ML-HSE06 predicts that Au3 Mg1 Te4 Ti1 (P-43m) has an estimated band gap of 0.06 eV.
ML-HSE06 gives Cs2Li2Tc2O3(PO4)2 (P63/m) an estimated band gap of 3.08 eV.